## Pb9Sb4S15 (R3m, no. 160)
ML-r2SCAN+rVV10 results
CBM effective mass: 0.41 m₀

## Ba3Al2O5F2 (I4/mmm, no. 139)
ML-DFT (r2SCAN) results
formation enthalpy: -3.41 eV atom⁻¹

## interface between Nb2AlC and InGaP2(001)
ML-DFT (r2SCAN) results
interfacial energy σ: 0.12 J/m^2

## Si3N4 (Fd-3m), Pt on Si's site, in the growth that favours it most
ML-r2SCAN with HSE06 band edges results
remark: further charges may be stable
defect formation energy E^f for a mid-gap Fermi level: 6.54 eV

## GeBiS (Pnna, no. 52)
ML-r2SCAN+rVV10 results
remark: without LO-TO splitting
top zone-centre optical mode: 356 cm⁻¹

## Mg2FeTi3N6 (P2_1/m, no. 11)
ML-DFT (r2SCAN) results
bulk modulus K: 225 GPa

## SrZr5O11 (Cmcm, no. 63)
ML-r2SCAN+rVV10 results
modulus of rigidity: 60 GPa

## Sr3CaAu2O9 (P-3m1, no. 164)
ML-DFT (r2SCAN) results
effective mass (holes): 2.76 m₀

## largely disordered Be3Pt deposited on a-ZrO2, interfacial oxygen 4.5 nm⁻²
ML-DFT (r2SCAN) results
remark: a learned potential made the glass
work of adhesion W_ad for rigid separation: 4.12 J/m^2

## RbBSe3 (P2_1/c, no. 14), P_Se
ML-hybrid DFT (HSE06) results
remark: further charges may be stable
(+1/0) CTL above the VBM: 0.61 eV

## Ta/Ba-doped HfO2 glass (18 cation % Ta and 5 cation % Ba)
ML-r2SCAN+rVV10 results
remark: a learned potential made the glass
E: 132 GPa

## Li4Sb3 (I4/mmm)
ML-vdW-DF3-opt2 results
formation enthalpy: -0.42 eV atom⁻¹

## Mg2Al6Sb3N3O2 (Pmn2_1, no. 31)
ML-DFT (r2SCAN) results
predicted band-gap energy: 0.39 eV

## Mn3Mo2Ge3(10-1) surface (P2_1/m, no. 11)
ML-DFT (r2SCAN) results
γ_surf: 1.32 J/m^2

## Mg18.5La17.1Si10.6O30.1N23.6 glass
ML-r2SCAN with HSE06's shift results
remark: a learned potential made the glass; this method failed a lab check
predicted Tauc gap: 3.48 eV

## MnAuSb(011) surface (Pnma, no. 62)
ML-DFT (r2SCAN) results
workfunction: 4.48 eV